Machine-learning estimates, not calculations

[ML-r2SCAN] 3C-SiC, N(C) diffusing via V(C), q = +3: hopping barrier for long-range diffusion = 4.77 eV
[ML-predicted HSE06] Sc2O3 (Ia-3), Be on interstitial sites with charge +2, bixbyite: rate-limiting migration barrier = 1.9 eV